All values below are estimates from a machine-learned model of what the named method would give, not calculations or measurements. Some random noise has been added.

Question: For Si (Fd-3m) with interstitial Mo sitting right next to a single Li interstitial, what is the binding energy (energy released when two neutral defects form a neutral pair) in surrogate HSE06? Answer: 0.9 eV.
For Ga at a site normally held by Si and interstitial Nb on neighbouring sites in Si (Fd-3m) (remark: all defects neutral), surrogate HSE06 gives the pairwise binding energy as 1.3 eV.
The surrogate HSE06 data give the pair binding energy for the nearest-neighbour configuration of Zn at an interstitial site and an extra vanadium atom between lattice sites in silicon (remark: all defects neutral) as 1.13 eV.
Surrogate HSE06 predicts the pairing energy (isolated neutral defects minus neutral pair, positive if bound) for the nearest-neighbour pair of interstitial Ti and a substitutional O atom in Si to be about 2.15 eV.
For reference, the surrogate HSE06 neutral binding energy (referenced to the two isolated neutral defects, positive if pairing is favoured) for the nearest-neighbour configuration of Au on the Si sublattice and the N_Ge substitutional defect in SiGe is about 2.0 eV.
Surrogate HSE06 puts the incremental binding energy (separate cluster and interstitial minus the combined complex, all neutral) for a dopant-vacancy complex of composition BeV in silicon after capturing an interstitial Ag atom at 4.29 eV.
The surrogate HSE06 functional places the interstitial detachment energy (cost of moving the added interstitial far from the cluster, all species neutral) for an extra Al atom between lattice sites bound to a vacant site bordered by two Te in substitutional positions in germanium at 3.2 eV.
For Si containing a single Cl atom replacing Si and the B-on-Si substitution as nearest neighbours (remark: all defects neutral), the pairwise binding energy at the surrogate HSE06 level of theory is about 1.4 eV.
System: Si containing vanadium at an interstitial site attached to a vacancy decorated with four Sb on adjacent substitutional sites (remark: all defects neutral); functional: surrogate HSE06; stepwise interstitial binding energy: about 1.7 eV.
In surrogate HSE06, the incremental binding energy (separate cluster and interstitial minus the combined complex, all neutral) associated with Ge (Fd-3m) containing an extra Hf atom between lattice sites attached to the InV cluster is about 2.54 eV.
The value we adopt for the surrogate HSE06 neutral complex binding energy of one Ni atom in place of a host Ge atom as a nearest neighbour of substitutional N on the Ge site in Ge (Fd-3m) is about 1.7 eV.
If surrogate HSE06 is used for a defect pair in SiGe, ordered as zinc blende (the real alloy is random) with O on the Ge sublattice next to Zr at a site normally held by Ge (remark: all defects neutral), the resulting pairwise binding energy is 1.56 eV.
Evaluating the neutral-pair binding energy for a complex of the In_Ge substitutional defect and an interstitial Cu atom at nearest-neighbour separation in Ge with surrogate HSE06 gives about 1.5 eV.
This section concerns one Hf atom in place of a host Si atom and In at a site normally held by Si on neighbouring sites in Si, whose binding energy (separated minus paired, all defects neutral) in surrogate HSE06 is 1.2 eV.
The short answer is that the surrogate HSE06 complex binding energy (sum of the two neutral formation energies minus that of the neutral pair) for the 1NN complex of Au substituting for Si with substitutional S on the Si site in silicon is about 2.1 eV.
Next is SiGe (F-43m) with Bi substituting for Ge sitting right next to the Si monovacancy, where surrogate HSE06 puts the association energy (energy released on pairing, with all species neutral) at 1.80 eV.
For a pair of adjacent defects in Ge (Fd-3m) comprising the Au-on-Ge substitution and Au on the Ge sublattice, the association energy (energy released on pairing, with all species neutral) expected from surrogate HSE06 is about 0.2 eV.
The surrogate HSE06 attachment energy (one extra neutral interstitial joining a neutral cluster, positive if bound) for the complex formed when Ta at an interstitial site joins the SiV cluster in germanium is 3.93 eV.
